Values estimated by a neural network (not first-principles results):

ML-PBEsol run on tetragonal intermetallic Ni6PtZn (P4/mmm) finished: lead of parallel spins over the best other order = 15 meV per magnetic atom